Formula; Space group; Theory; Vibrational free energy at 50 K [meV/atom]
CoNbSe₂S₂; C2/m; ML-r²SCAN+rVV10; 40.8